Surrogate-model predictions

At the ML-estimated r2SCAN+rVV10 level, trigonal IrGe$_{4}$(10$\bar{1}$0) with a rhombohedral Sb(0001) overlayer shows a W$_{sep}$ of 0.86 J/m².
According to ML-estimated r2SCAN+rVV10, tetragonal Fe$_{2}$B(001) with a cubic LuMg(100) overlayer has a W$_{sep}$ of 4.56 J/m².
According to ML-estimated r2SCAN+rVV10, Fm-3m InTe(100) on I-42m Ag2ZnSnS4(001) (remark: this method failed a lab check: work of separation) has a W$_{sep}$ of 0.56 J/m².
According to ML-estimated r2SCAN+rVV10, monoclinic ScTaO$_{4}$(010) with a tetragonal AgTaF$_{6}$(001) overlayer has a W$_{sep}$ of 1.01 J/m².
At the ML-estimated r2SCAN+rVV10 level, MgCu2-type YPt$_{2}$(110) with a cubic HfB$_{12}$(110) overlayer shows a W$_{sep}$ of 4.34 J/m².
According to ML-estimated r2SCAN+rVV10, anti-K2NiF4-type Ca$_{4}$P$_{2}$O(001) with a CaF2-type NiSi$_{2}$(111) overlayer (remark: this method failed a lab check: work of separation) has a W$_{sep}$ of 1.03 J/m².
According to ML-estimated r2SCAN+rVV10, trigonal ZrSe$_{2}$(0001) with a hexagonal AuSn(0001) overlayer (remark: this method failed a lab check: work of separation) has a W$_{sep}$ of 0.58 J/m².
According to ML-estimated r2SCAN+rVV10, cubic RuSi(100) with a cubic SrZrO$_{3}$(100) overlayer has a W$_{sep}$ of 1.56 J/m².